Approximate values: calculated results with some random noise added.

For the impurity energy on the As sublattice in the first atomic plane of In$_{0.5}$Ga$_{0.5}$As, referenced to the principal interfacial site for Te in place of As or P at the interface of In0.5Ga0.5As on InP(001) (1.43×10¹⁴ per cm²), the approximate r2SCAN meta-GGA value is about 0.05 eV.
Approximate r2SCAN meta-GGA substitutional impurity energy on the gallium site in the bulk region of GaAs, referenced to the principal interface site for Sc in place of Al or Ga at the interface of AlAs on GaAs(001) (1.56×10¹⁴ per cm²): 0.13 eV.
If you need the ΔE (main interface site → interstitial site in bulk GaAs) for F in an interfacial interstitial site of the GaAs/Ge(001) heterostructure (impurity sheet density 1.55×10¹⁴ cm⁻²), approximate r2SCAN meta-GGA gives about 0.3 eV.
Method: approximate r2SCAN meta-GGA; property: impurity energy on the Si sublattice in the first atomic plane of Si$_{0.5}$Ge$_{0.5}$, referenced to the principal interfacial site; structure: a substitutional In impurity (Ge or Si site) at the Si$_{0.5}$Ge$_{0.5}$-on-Si(001) interface (impurity sheet density 1.69×10¹⁴ cm⁻²) (remark: the alloy is an ordered stand-in); value: about 0.1 eV.
The substitutional impurity energy on the arsenic site in the bulk region of AlAs, referenced to the principal interface site that approximate r2SCAN meta-GGA assigns to Bi in place of As at the interface of AlAs on GaAs(001) (1.56×10¹⁴ per cm²) is 0.4 eV.
Q: What is the approximate HSE06 hybrid DFT impurity energy on the Ge sublattice in the first atomic plane of Si$_{0.25}$Ge$_{0.75}$, referenced to the principal interfacial site for substitutional B on Ge or Si sites at the Ge/Si$_{0.25}$Ge$_{0.75}$(001) interface (impurity sheet density 1.59×10¹⁴ cm⁻²) (remark: the alloy is an ordered stand-in)? A: about 0.1 eV.
Here the site energy for Ga-site substitution in the third atomic plane of GaAs (referenced to the main interfacial site) for substitutional Si on the Ga or In site at the In$_{0.25}$Ga$_{0.75}$As/GaAs(001) heterointerface (impurity sheet density 1.56×10¹⁴ cm⁻²) is given by approximate HSE06 hybrid DFT as 0.0 eV.
The substitutional impurity energy on the arsenic site in the bulk region of GaAs, referenced to the principal interface site for antimony substituted for arsenic at the interface of In$_{0.25}$Ga$_{0.75}$As grown on GaAs(001) (impurity sheet density 1.56×10¹⁴ cm⁻²), according to approximate HSE06 hybrid DFT, is 0.00 eV.
In the case of selenium substituted for arsenic at the interface of Al$_{0.5}$Ga$_{0.5}$As grown on GaAs(001) (impurity sheet density 1.56×10¹⁴ cm⁻²), the energy difference ΔE (As site in the 2nd Al$_{0.5}$Ga$_{0.5}$As atomic plane minus main interfacial site) from approximate r2SCAN meta-GGA is about 0.04 eV.
System: Br in an interfacial interstitial site of the Ge-on-Si(111) heterostructure (impurity sheet density 1.95×10¹⁴ cm⁻²) (remark: another sort of site lies lower); functional: approximate r2SCAN meta-GGA; energy of the interstitial configuration at the interface, measured from the primary interface site: -0.05 eV.
